In place of calculations or measurements, all entries below give a machine-learned model's estimate of what the named method would yield. Some random noise has been added.

The interfacial work of separation for the Ga(010)/WSi-terminated W5Si3(110) interface after the addition of 0.57 ML of P (remark: not checked against measurements), according to estimated r2SCAN, is 1.63 J/m².
The estimated r2SCAN prediction for the dopant segregation energy (best interface site relative to the semiconductor interior, negative if the interface is preferred) of an extra Zn atom between lattice sites located at the SiGe(110)/Li boundary (remark: an idealized interface) is about -1.7 eV.
With the estimated HSE06 functional, the total binding energy (fully separated minus clustered, neutral charge states throughout) for a dopant-vacancy complex of composition Ga3V in diamond cubic Si works out to about 4.3 eV.
We report the estimated HSE06 E_bind (neutral defects, > 0 is attractive) for Sb on O's site next to Ta on Sc's site in cubic Sc2O3 (Ia-3) as about 2.0 eV.
Next is Ga on the Ge sublattice placed at the ZrGe2 (C49)-on-Ge(110) interface (remark: an idealized interface), where estimated r2SCAN puts the minimum segregation energy (interface minus semiconductor interior, at the most favourable site) at -0.6 eV.
Here the binding energy (positive if they attract) (between neutral defects) for the complex formed by substitutional C on the Si site and substitutional W on the Si site in zinc-blende SiGe (ordered alloy) is given by estimated HSE06 as 0.13 eV.
Estimated HSE06 puts the binding energy E_b for neutral pair from neutral constituents (positive means attraction) for a pair made of substitutional beryllium and substitutional vanadium in diamond-cubic germanium at 1.04 eV.
Note on diamond cubic elemental silicon containing interstitial Ru attached to a vacancy with one Mg on neighbouring lattice sites: incremental binding energy (separate cluster and interstitial minus the combined complex, all neutral) with estimated HSE06 is 3.0 eV.
If estimated HSE06 is used for the Na_Ga-Ag_i associate in InGaZnO4 (P2/m, an ordered alloy), the resulting binding energy Eb for neutral defects (energy cost of separating the pair) is 3.6 eV.
Note that the estimated HSE06 association energy (positive if bound) for neutral defects for the Sc interstitial paired with a Mn atom occupying an Al lattice site in θ-Al2O3 (C2/m) is 3.50 eV.
For the relaxed film-substrate work of separation for an overlayer of Re(0001) on tetragonal zirconia-type HfO2(101) with B at an areal density of 11.1 nm^-2 at the buried interface (remark: this method failed a lab check: a work of adhesion's change between two substrates), the estimated r²SCAN+rVV10 value is 1.4 J/m².
